The numbers that follow are not calculations or measurements: all are machine-learned estimates of what the specified method would give. Some random noise has been added.

The binding energy (energy cost of separating the pair) for neutral defects that estimated HSE06 assigns to the C_Si–S_Si center in diamond cubic Si (No. 227) is about 1.1 eV.
Note that the estimated HSE06 binding energy Eb (neutral pair from neutral constituents, energy released on pairing) for the P_S–Fe_i pair in tungstenite (WS2) (P63/mmc) is 2.2 eV.
Here the Eb for neutral pair from neutral constituents (isolated defects minus complex) for the V_Ga-Feᵢ associate in CuAu-I ordered In₀.₅Ga₀.₅As (ordered alloy phase) is given by estimated HSE06 as about 3.7 eV.
This section concerns the (Mn_i + Ge_Si) complex in elemental silicon (Si), whose complex binding energy (positive means attraction) for neutral defects in estimated HSE06 is 0.2 eV.
The interstitial detachment energy (cost of moving the added interstitial far from the cluster, all species neutral) that estimated HSE06 assigns to the Cl_i defect trapped by a cluster of two Zn substituted next to a vacancy in Si-I is 4.78 eV.
Within estimated HSE06, the binding energy (positive if they attract) (between neutral defects) for Si_As–Ag_i in zinc-blende GaAs (F-43m, No. 216) comes to about 1.37 eV.
With the estimated r2SCAN+rVV10 functional, the relaxed work of separation (impurity left on the energetically preferred surface) for the Ir(111)-on-YF3(111) interface carrying an amount of B equivalent to 1/3 ML (remark: this method failed a lab check: a work of adhesion's change between two substrates) works out to 0.7 J/m².
The estimated HSE06 functional places the Eb (energy released on pairing) for neutral pair from neutral constituents for a nickel–platinum defect pair (Niᵢ–Ptᵢ) in zinc-blende SiGe (ordered alloy phase) at 0.4 eV.
The predicted interfacial segregation energy for interstitial Sc at the interface that Ge(001) forms with Lu3Si5 (remark: an idealized interface), using estimated r2SCAN, is -2.99 eV.
Within the estimated r2SCAN+rVV10 approximation, the relaxed work of separation for Pt(111) in contact with LiNbO3(11-20) across an interface containing Cl at 0.83 monolayer coverage (remark: this method failed a lab check: a work of adhesion's change between two substrates) takes the value 1.1 J/m².
We consider substitutional C on the Ge site at the interface of Yb on Ge(111) (remark: an idealized interface), for which the estimated r2SCAN segregation energy (final minus initial energy as the dopant leaves the semiconductor interior for the best interface site) is about -1.5 eV.
Going by estimated r2SCAN, the interface segregation energy (referenced to the dopant inside the semiconductor, negative if the best interface site attracts it) for a single Nb interstitial at the interface of Y3Si5 on Ge(110) (remark: an idealized interface) should be -2.0 eV.
The value we adopt for the estimated r2SCAN interfacial segregation energy of interstitial C sitting between the SrSi film and the Si(110) surface (remark: an idealized interface) is -2.72 eV.
The estimated r2SCAN functional places the interfacial work of separation (both surfaces relaxed, impurity retained by the one that binds it more strongly) for Au(111)/LiTaO3(10-10) with 0.70 ML of Cl between film and substrate (remark: not checked against measurements) at about 0.2 J/m².
If estimated HSE06 is used for a cluster of three Al substituted next to a vacancy in diamond-cubic Ge with a single Zr interstitial attached, the resulting capture energy (drop in energy on adding one neutral interstitial to the neutral cluster) is 2.2 eV.
For Zn on Si(001) with the Al-on-Si substitution at the interface (remark: an idealized interface), the estimated r2SCAN bulk-to-interface transfer energy (dopant energy at the best interface site minus that in the semiconductor) is -1.20 eV.
For a system consisting of the complex formed by an interstitial Ni atom and vanadium substituting for In in bixbyite In2O3, the estimated HSE06 pairing energy (neutral pair from neutral constituents, energy cost of separating the pair) is 0.7 eV.
Question: For P on the Si sublattice sitting between the Sn film and the Si(110) surface (remark: an idealized interface), what is the dopant segregation energy (best interface site relative to the semiconductor interior, negative if the interface is preferred) in estimated r2SCAN? Answer: -0.93 eV.
